Machine-learning estimates, not calculations

* wurtzite GaN (space group P63mc), Na occupying one Ga site in the first coordination shell of Ti at a site normally held by Ga: estimated HSE06 Fermi-level-dependent binding energy at the valence band's top 0.35 eV
* diamond cubic Si (space group Fd-3m), nearest-neighbour configuration of Al at a site normally held by Si and the Si vacancy: ML-predicted HSE06 binding energy when E_F lies at the valence band's top 1.73 eV
* β-Ga2O3, 1NN complex of a single Mn atom replacing Ga with S at a site normally held by O: surrogate HSE06 fixed-charge binding energy for Mn_Ga(0) + S_O(0) → Mn_Ga–S_O(0) 0.14 eV
* 4H-SiC (space group P63mc), extra, interstitial H atom beside a Cl_i interstitial: ML-estimated HSE06 binding energy (positive if they attract) (Fermi level at mid-gap) 1.08 eV
* monoclinic HfO2 (space group P2_1/c), Ba substituting for Hf paired with a vanadium interstitial defect: ML-estimated HSE06 hybrid DFT binding energy Eb (positive means attraction) for (Ba_Hf-vanadium_i)^3+ formed from Ba_Hf^0 + vanadium_i^3+ 0.36 eV
* monoclinic ZrO2, nearest-neighbour pair of one F atom in place of a host O atom and the W_Zr substitutional defect: estimated HSE06 neutral binding energy 0.59 eV
* BN (space group F-43m), F_N substitution next to a Si_B substitution: estimated HSE06 binding energy, neutral complex from neutral partners 2.91 eV
* α-quartz SiO2, extra, interstitial C atom next to interstitial H: surrogate HSE06 pair binding energy (C_i(0) + H_i(-1) → C_i–H_i(-1)) 3.52 eV